formula & symmetry & theory & r2SCAN-calculated gap in the absence of spin-orbit effects [eV] \\
\hline
Na$_{2}$YScTe$_{4}$ & P2/m & ML-r²SCAN & 1.2 \\